Properties predicted by machine learning for materials that may not exist:

Calculations on RaHgGeSe4 (Ama2) with ML-HSE yield a predicted band-gap energy (incl. SOC) of 2.14 eV.

With ML-r²SCAN, we obtain for Al2CoPt (Fm-3m) a predicted band-gap energy (incl. SOC) of 0.00 eV.

Calculations on Mg7Ga5Sn (Imm2) with ML-r²SCAN yield a predicted band-gap energy (incl. SOC) of 0.00 eV.

Calculations on Nd3Tl3Po2Bi2S7 (P21/c) with ML-HSE (remark: 4f levels left out) yield a predicted band-gap energy (incl. SOC) of 0.51 eV.

With ML-r2SCAN+U, we obtain for PuFeCoTeO6 (P21/m) a predicted band-gap energy (incl. SOC) of 1.22 eV.

Calculations on K2NiThO6 (I4/mmm) with ML-r2SCAN+U yield a predicted band-gap energy (incl. SOC) of 0.34 eV.

With ML-r²SCAN, we obtain for hafnium monosulfide (HfS) (P-6m2) a predicted band-gap energy (incl. SOC) of 0.00 eV.

With ML-HSE, we obtain for FrNa2F3 (I4/mmm) a predicted band-gap energy (incl. SOC) of 7.12 eV.

Calculations on RuZn3Hg2 (P-3m1) with ML-r²SCAN yield a predicted band-gap energy (incl. SOC) of 0.00 eV.

Calculations on FeRh4 (I4/m) with ML-r²SCAN yield a predicted band-gap energy (incl. SOC) of 0.00 eV.

With ML-r²SCAN, we obtain for Y4Ga12Al (Im-3m) a predicted band-gap energy (incl. SOC) of 0.00 eV.

Calculations on Li5GaS4 (Pmmn) with ML-HSE yield a predicted band-gap energy (incl. SOC) of 4.16 eV.

Calculations on Ca8Ga11Au2 (C2/m) with ML-r²SCAN yield a predicted band-gap energy (incl. SOC) of 0.00 eV.

With ML-r²SCAN, we obtain for Ta6Sn5B2Pt13 (Fm-3m) a predicted band-gap energy (incl. SOC) of 0.00 eV.

With ML-r2SCAN+rVV10, we obtain for CsAgZrSe3 (P21/m) a predicted band-gap energy (incl. SOC) of 0.70 eV.

With ML-r²SCAN, we obtain for BaMg3Ru2O8 (Pmmm) a predicted band-gap energy (incl. SOC) of 0.02 eV.

With ML-r²SCAN, we obtain for Ca2AuIn7 (P4mm) a predicted band-gap energy (incl. SOC) of 0.00 eV.

Calculations on YZnTe2 (Amm2) with ML-r2SCAN+rVV10 yield a predicted band-gap energy (incl. SOC) of 0.00 eV.

With ML-r²SCAN, we obtain for YCuIn2 (I4/mmm) a predicted band-gap energy (incl. SOC) of 0.00 eV.

Calculations on Ba2SrBiN (P4/mmm) with ML-r2SCAN+rVV10 yield a predicted band-gap energy (incl. SOC) of 0.00 eV.

Calculations on Sr7Y4O19 (Pm) with ML-r2SCANh yield a predicted band-gap energy (incl. SOC) of 4.50 eV.

With ML-r²SCAN, we obtain for Y6Mg2Ni3AgGe4 (Ima2) a predicted band-gap energy (incl. SOC) of 0.00 eV.

Calculations on NbCu2TeSe2 (P21/m) with ML-HSE yield a predicted band-gap energy (incl. SOC) of 0.08 eV.

With ML-r2SCAN+rVV10, we obtain for RbNpH2Br8 (P-1) a predicted band-gap energy (incl. SOC) of 0.74 eV.